Properties predicted by machine learning for known or invented materials (not simulated directly):

non-crystalline (HfO2)0.681(ZrO2)0.272(Al2O3)0.047
functional: ML-r2SCAN+rVV10
remark: a learned potential made the glass
density: 8.02 g/cm³

Co47NiGa16 (space group Fmm2)
functional: ML-DFT (r2SCAN)
shear modulus: 74 GPa

rhombohedral Nb3Fe2NiS6 (space group R3), neutral S vacancy, S-rich limit
functional: ML-DFT (r2SCAN)
formation energy: 3.42 eV

P21/c As2Se3(010) on F-43m InP(111)B, fit 2
functional: ML-r2SCAN+rVV10 with HSE06 band edges
valence offset (film less substrate): -0.73 eV

In0.375Al0.0625Ga0.5625As0.125Sb0.875/AlAs0.25Sb0.75 on InAs(001)
functional: ML-HSE06 + SOC
remark: this method failed a lab check
electron barrier from the first layer into the second: 0.46 eV

tetragonal CuZn2AlSe4 (space group I-42m), Co atom occupying a Zn lattice site
functional: ML-hybrid DFT (HSE06)
remark: further charges may be stable
transition level above valence band (0/-1): 2.03 eV

amorphous Si55Ge26Sr19 oxide
functional: ML-r2SCAN+rVV10
remark: a learned potential made the glass
Young's modulus: 60 GPa

orthorhombic Ca5Al2Ge2N8 (space group Pbcn)
functional: ML-hybrid DFT (HSE06)
predicted band gap: 3.85 eV